A fitted model's guesses (not calculations).

Calculations on SrAc2Ti2O8 (space group R-3m, No. 166) with ML-r2SCAN+rVV10 (remark: without LO-TO splitting) yield a highest zone-center phonon of 815 cm-1.
With ML-r2SCAN, we obtain for SrGa2Sn2O8 (space group P-3, No. 147) (remark: without LO-TO splitting) a highest zone-center phonon of 857 cm-1.
Calculations on Li2MgSiS4 (space group P-1, No. 2) with ML-r2SCAN (remark: without LO-TO splitting) yield a highest zone-center phonon of 540 cm-1.
Calculations on Na3Ga2Cu3Ge4O12 (space group P21, No. 4) with ML-r2SCANh (remark: without LO-TO splitting) yield a highest zone-center phonon of 876 cm-1.
With ML-r2SCAN, we obtain for La3Ga5ZrO14 (space group P321) (remark: without LO-TO splitting) a highest zone-center phonon of 767 cm-1.
Calculations on PbP2O6F2 (space group P-3, No. 147) with ML-r2SCAN+rVV10 (remark: without LO-TO splitting) yield a highest zone-center phonon of 1179 cm-1.
Calculations on Cs2Tl8Al10HfMn9O40 (space group P1, No. 1) with ML-HSE06 (remark: without LO-TO splitting) yield a highest zone-center phonon of 897 cm-1.
With ML-r2SCAN, we obtain for MnFeSb (space group P4/nmm) (remark: without LO-TO splitting) a highest zone-center phonon of 245 cm-1.
With ML-r2SCAN, we obtain for MnSi6GeO16 (space group Pca21, No. 29) (remark: without LO-TO splitting) a highest zone-center phonon of 1228 cm-1.
With ML-r2SCAN, we obtain for La3AlIn4Cu6O18 (space group P-1) (remark: without LO-TO splitting) a highest zone-center phonon of 684 cm-1.
With ML-r2SCAN, we obtain for Al3Cd2In3HgSe12 (space group P-1, No. 2) (remark: without LO-TO splitting) a highest zone-center phonon of 391 cm-1.
Calculations on Ba2TaTlSi2Se9 (space group Pnma) with ML-r2SCAN+rVV10 (remark: without LO-TO splitting) yield a highest zone-center phonon of 478 cm-1.
With ML-r2SCAN+U, we obtain for Ba3Fe2HfO9 (space group P-6m2, No. 187) (remark: without LO-TO splitting) a highest zone-center phonon of 720 cm-1.
With ML-r2SCAN, we obtain for Ru2Se3S (space group Pm) (remark: without LO-TO splitting) a highest zone-center phonon of 369 cm-1.
Calculations on Ca4In(SH)S5 (space group R-3m, No. 166) with ML-HSE06 (remark: without LO-TO splitting) yield a highest zone-center phonon of 1633 cm-1.
With ML-r2SCAN+U, we obtain for Ca2Co2O7 (space group Imma, No. 74) (remark: without LO-TO splitting) a highest zone-center phonon of 698 cm-1.